Predictions of a model fitted to DFT for known or invented materials:

ML-DFT-r2SCAN predicts that CaMgZr<sub>4</sub>As<sub>6</sub> in No. 38 has a r.m.s. Fermi speed of 4.88 ×10⁵ m/s.

ML-DFT-r2SCAN gives TaNi6Au2 in P-6m2 a r.m.s. Fermi speed of 2.95 ×10⁵ m/s.

ML-DFT-r2SCAN gives Ca2SnBiN in P4/mmm a r.m.s. Fermi speed of 7.35 ×10⁵ m/s.

ML-DFT-r2SCAN gives Mg<sub>3</sub>Ir<sub>2</sub>Al in No. 227 a r.m.s. Fermi speed of 4.45 ×10⁵ m/s.

ML-DFT-r2SCAN predicts that Ra<sub>7</sub>BaPd<sub>2</sub>Te<sub>2</sub> in No. 164 has a r.m.s. Fermi speed of 2.68 ×10⁵ m/s.

ML-DFT-r2SCAN predicts that Mg<sub>2</sub>Pt<sub>3</sub>Zn<sub>2</sub> in No. 166 has a r.m.s. Fermi speed of 7.87 ×10⁵ m/s.

ML-DFT-r2SCAN gives HfTiCoPd<sub>2</sub>Rh in No. 189 a r.m.s. Fermi speed of 2.90 ×10⁵ m/s.

ML-DFT-r2SCAN predicts that Ca3Pd2Ag2 in Cmmm has a r.m.s. Fermi speed of 7.10 ×10⁵ m/s.

ML-DFT-r2SCAN predicts that Bi<sub>3</sub>NiAl<sub>2</sub>C in No. 227 has a r.m.s. Fermi speed of 5.30 ×10⁵ m/s.

ML-DFT-r2SCAN predicts that MnGa7SnIrRu5 in Cmmm has a r.m.s. Fermi speed of 5.02 ×10⁵ m/s.

ML-DFT-r2SCAN predicts that Ca3GaAg2SnSb2 in I4mm has a r.m.s. Fermi speed of 6.64 ×10⁵ m/s.

ML-DFT-r2SCAN gives YbGa2 in P63/mmc a r.m.s. Fermi speed of 3.94 ×10⁵ m/s.

ML-DFT-r2SCAN predicts that MgCaPd<sub>10</sub> in No. 47 has a r.m.s. Fermi speed of 3.88 ×10⁵ m/s.

ML-DFT-r2SCAN predicts that Y<sub>6</sub>RhZn in No. 139 has a r.m.s. Fermi speed of 2.53 ×10⁵ m/s.

ML-DFT-r2SCAN gives BaO<sub>4</sub> in No. 12 a r.m.s. Fermi speed of 1.72 ×10⁵ m/s.

ML-DFT-r2SCAN predicts that O<sub>5</sub>Ir<sub>2</sub> in No. 187 has a r.m.s. Fermi speed of 2.67 ×10⁵ m/s.

ML-DFT-r2SCAN predicts that Mn<sub>3</sub>FeAsP in No. 129 has a r.m.s. Fermi speed of 2.83 ×10⁵ m/s.

ML-DFT-r2SCAN gives EuSnCuGe<sub>2</sub> in No. 119 a r.m.s. Fermi speed of 5.12 ×10⁵ m/s.

ML-DFT-r2SCAN gives Ca<sub>3</sub>Au<sub>8</sub>Mn in No. 156 a r.m.s. Fermi speed of 5.67 ×10⁵ m/s.

ML-DFT-r2SCAN gives Au<sub>12</sub>AlGe<sub>3</sub> in No. 123 a r.m.s. Fermi speed of 8.0 ×10⁵ m/s.

ML-DFT-r2SCAN predicts that Ti<sub>2</sub>Rh<sub>3</sub>W<sub>2</sub> in No. 166 has a r.m.s. Fermi speed of 3.82 ×10⁵ m/s.

ML-DFT-r2SCAN gives La<sub>4</sub>Pd<sub>3</sub>Ge in No. 25 a r.m.s. Fermi speed of 3.65 ×10⁵ m/s.

ML-DFT-r2SCAN gives Zn<sub>2</sub>PdRu<sub>2</sub>Rh<sub>3</sub> in No. 31 a r.m.s. Fermi speed of 3.16 ×10⁵ m/s.

ML-DFT-r2SCAN gives Ca3AuAg4 in P4/mmm a r.m.s. Fermi speed of 7.51 ×10⁵ m/s.